Machine-learning estimates, not calculations

zincblende InP in F-43m, No. 216, B on the In site next to a P-on-In antisite defect / ML-predicted HSE06 (remark: shallow levels aren't counted) / double donor level (2+/1+) above E_v 0.9 eV